# Learned estimates of DFT results

We ran ML-r²SCAN on Au4CuMn (C2/m, No. 12) and found that its elastic constant C44 is 47.9 GPa.
We ran ML-r²SCAN on BiAg2YTe4 (P2/m, No. 10) and found that its elastic constant C44 is 20.1 GPa.
We ran ML-r²SCAN on La24CoNi3Sn8 (Cmce) and found that its elastic constant C44 is 21.8 GPa.
When Bi3MnSe6 (P21/m) is calculated with ML-r2SCAN+rVV10, the elastic constant C44 is 9.6 GPa.
When Ca3MnPt4 (P4/mmm) is calculated with ML-r²SCAN, the elastic constant C44 is 42.2 GPa.
We ran ML-r²SCAN on BiRbO3N (Pnma, No. 62) and found that its elastic constant C44 is 11.7 GPa.
We ran ML-r²SCAN on Cu2Zn2YSc (P-3m1, No. 164) and found that its elastic constant C44 is 32.9 GPa.
When OsCu2Ba2O2S2 (I4/mmm, No. 139) is calculated with ML-r²SCAN, the elastic constant C44 is 39.7 GPa.
When PtMnGe (P63/mmc, No. 194) is calculated with ML-r²SCAN, the elastic constant C44 is 30.5 GPa.
We ran ML-r²SCAN on Fe8In (I4/mmm, No. 139) and found that its elastic constant C44 is 83.5 GPa.
We ran ML-r²SCAN on Sr2V6CuOsPt6C4 (C2/m) and found that its elastic constant C44 is 66.8 GPa.
We ran ML-r²SCAN on Al3Nb3Hf4Te2 (P63/mmc, No. 194) and found that its elastic constant C44 is 63.9 GPa.
When Rh3Pt2PdLa3 (P-62m, No. 189) is calculated with ML-r²SCAN, the elastic constant C44 is 38.5 GPa.
When B2Te6As4Se3 (I4mm, No. 107) is calculated with ML-r2SCAN+rVV10, the elastic constant C44 is 8.4 GPa.
When Ga4AgY (Cmcm, No. 63) is calculated with ML-r²SCAN, the elastic constant C44 is 28.0 GPa.
We ran ML-r²SCAN on Pb2Cu(HSO3)2(SO3)2 (P-1) and found that its elastic constant C44 is 18.2 GPa.